These calculated values have been blurred a little, so none is exact

Q: What does approximate HSE06 give for Ca on Al's site next to Si on Al's site in wurtzite AlN (P63mc)?
A: The complex binding energy (isolated defects minus complex) for Ca_Al[0] + Si_Al[+] → (Ca_Al-Si_Al)[+] is 0.52 eV.

Q: What does approximate HSE06 give for the vacancy–F complex (V_Ga–F_i) in hexagonal gallium(III) nitride (remark: v_Ga–F_i(0) can rearrange into a lower defect; v_Ga–F_i can rearrange into a lower defect; F_i can rearrange into a lower defect)?
A: The complex binding energy (isolated defects minus complex) for V_Ga[+] + F_i[−] → (V_Ga-F_i)[0] is 2.83 eV.

Task: estimate the approximate HSE06 result for Ca on Al's site next to Ga on Al's site in alpha-Al2O3 (R-3c).
Answer: complex binding energy (isolated defects minus complex) for Ca_Al[−] + Ga_Al[0] → (Ca_Al-Ga_Al)[−] -0.14 eV

Q: What does approximate HSE06 give for the In–Mg complex (InGa–MgGa) in beta-gallia?
A: The complex binding energy (isolated defects minus complex) for neutral defects is 0.29 eV.

Task: estimate the approximate HSE06 result for B on Ga's site next to In on Ga's site in zinc-blende GaAs (F-43m).
Answer: complex binding energy (isolated defects minus complex) for neutral defects -0.25 eV

Q: What does approximate HSE06 give for the C–Ga complex (CSi–GaSi) in c-elemental silicon?
A: The complex binding energy (isolated defects minus complex) for E_F = E_v + E_g/2 is -0.06 eV.

Task: estimate the approximate HSE06 result for Mg on Hf's site next to N on O's site in HfZrO4 (Pc) (an ordered alloy) (remark: the host may rearrange around Mg_Hf(+1); a lower state of Mg_Hf(+1) may be missing; the host may rearrange around N_O(+7); N_O(+7) may not be converged).
Answer: complex binding energy (isolated defects minus complex) for Fermi level at the host's own trapped hole's level 1.4 eV

Q: What does approximate HSE06 give for N on O's site next to a vacancy of Ga in InGaZnO4 (P2/m) (an ordered alloy) (remark: the host may rearrange around N_O–v_Ga(+4); N_O–v_Ga(+4) may not be converged; N_O(+4) may not be converged; the host may rearrange around v_Ga(0); v_Ga can rearrange into a lower defect)?
A: The complex binding energy (isolated defects minus complex) for N_O[4+] + V_Ga[0] → (N_O-V_Ga)[4+] is 6.12 eV.

Task: estimate the approximate HSE06 result for the B–H complex (B_Si–H_i) in 4H-carborundum.
Answer: complex binding energy (isolated defects minus complex) for B_Si[−] + H_i[+] → (B_Si-H_i)[0] 1.67 eV

Task: estimate the approximate HSE06 result for the La–Li complex (La_Hf–Li_i) in baddeleyite-type hafnium dioxide.
Answer: complex binding energy (isolated defects minus complex) for neutral defects 4.87 eV

Task: estimate the approximate HSE06 result for the N–N complex (NO–NO) in anatase titania (No. 141) (remark: a level of N_O–N_O may be missing).
Answer: complex binding energy (isolated defects minus complex) for N_O[−] + N_O[5+] → (N_O-N_O)[4+] 4.37 eV

Task: estimate the approximate HSE06 result for a vacancy of In next to interstitial H in bixbyite In2O3 (Ia-3).
Answer: complex binding energy (isolated defects minus complex) for neutral defects 2.13 eV

Q: What does approximate HSE06 give for the Mg–Zr complex (MgSi–ZrSi) in low quartz (silicon dioxide) (remark: Mg_Si–Zr_Si(0) has rearranged away from the named sites; the host may rearrange around Mg_Si–Zr_Si(0); the host may rearrange around Mg_Si(0))?
A: The complex binding energy (isolated defects minus complex) for Mg_Si[0] + Zr_Si[0] → (Mg_Si-Zr_Si)[0] is 2.15 eV.

Task: estimate the approximate HSE06 result for the Se–vacancy complex (SeP–VIn) in zincblende indium(III) phosphide (remark: Se_P–v_In can rearrange into a lower defect; v_In can rearrange into a lower defect).
Answer: complex binding energy (isolated defects minus complex) for Se_P[+] + V_In[3−] → (Se_P-V_In)[2−] 1.45 eV

Task: estimate the approximate HSE06 result for the N–Sc complex (NO–ScMg) in magnesia (No. 225).
Answer: complex binding energy (isolated defects minus complex) for neutral defects 5.23 eV

Task: estimate the approximate HSE06 result for the O–Ta complex (OS–TaW) in 2H-tungsten disulphide.
Answer: complex binding energy (isolated defects minus complex) for E_F = E_v + E_g/2 0.34 eV

Q: What does approximate HSE06 give for Cl on O's site next to N on O's site in monoclinic ZrO2 (P21/c)?
A: The complex binding energy (isolated defects minus complex) for neutral defects is 3.99 eV.

Task: estimate the approximate HSE06 result for the S–S complex (SC–SC) in diamond (carbon).
Answer: complex binding energy (isolated defects minus complex) for S_C[−] + S_C[0] → (S_C-S_C)[−] 3.23 eV

Q: What does approximate HSE06 give for N on O's site next to Ti on Hf's site in HfSiO4 (I41/amd)?
A: The complex binding energy (isolated defects minus complex) for neutral defects is -0.13 eV.

Q: What does approximate HSE06 give for the Se–vacancy complex (SeS–VS) in 2H-molybdenum(IV) sulfide (No. 194)?
A: The complex binding energy (isolated defects minus complex) for neutral defects is 0.01 eV.

Q: What does approximate HSE06 give for F on O's site next to Sr on La's site in rhombohedral LaAlO3 (R-3c)?
A: The complex binding energy (isolated defects minus complex) for neutral defects is 5.97 eV.

Task: estimate the approximate HSE06 result for Cd on Ga's site next to a vacancy of Ga in zinc-blende GaP (F-43m) (remark: Cd_Ga–v_Ga can rearrange into a lower defect; v_Ga can rearrange into a lower defect).
Answer: complex binding energy (isolated defects minus complex) for n-type limit, E_F = E_c -1.29 eV

Task: estimate the approximate HSE06 result for the In–In complex (InCd–InCd) in zincblende cadmium(II) telluride.
Answer: complex binding energy (isolated defects minus complex) for neutral defects -0.13 eV

Task: estimate the approximate HSE06 result for a vacancy of Zn next to a vacancy of Zn in wurtzite ZnO (P63mc) (remark: the host may rearrange around v_Zn–v_Zn(0)).
Answer: complex binding energy (isolated defects minus complex) for V_Zn[0] + V_Zn[0] → (V_Zn-V_Zn)[0] 1.4 eV

Q: What does approximate HSE06 give for the Al–vacancy complex (AlB–VN) in h-boron nitride (No. 194) (remark: Al_B–v_N(-1) has rearranged away from the named sites)?
A: The complex binding energy (isolated defects minus complex) for Al_B[0] + V_N[−] → (Al_B-V_N)[−] is 3.6 eV.